Crystal & Space group & System & Theory & Remark & Result \\
\hline
Nb2IrAu & Amm2 & - & ML-r²SCAN & - & predicted band gap 0.00 eV \\
LiPN$_2$ & I$\bar{4}$2d, tetragonal & (001) surface, from the bulk band edges & ML-r²SCAN & - & ionization potential 6.61 eV \\
P$_2$O$_5$-doped B$_2$O$_3$ glass (18 mol% P$_2$O$_5$) & - & - & ML-r²SCAN with HSE06's shift & a learned potential made the glass; this method failed a lab check & predicted Tauc gap 7.75 eV \\
K$_2$ZrTeO$_6$ & Fm$\bar{3}$m, cubic & - & ML-r²SCAN & - & static dielectric constant 17.9 \\
tin indium telluride (SnIn$_4$Te$_3$) & P2/c, monoclinic & (111) surface & ML-r²SCAN+rVV10 & - & work function 4.27 eV \\
Ca2TaMoO6 & P-1 & - & ML-r²SCAN+U & - & bulk modulus 178 GPa \\
Ga$_8$Cu$_2$Si$_4$NiPt$_6$ & R$\bar{3}$m, rhombohedral & - & ML-r²SCAN & - & shear modulus 32.8 GPa \\
amorphous Ta66Zr19Al8Si7 oxide & - & - & ML-r²SCAN & a learned potential made the glass & static dielectric constant 16.6 \\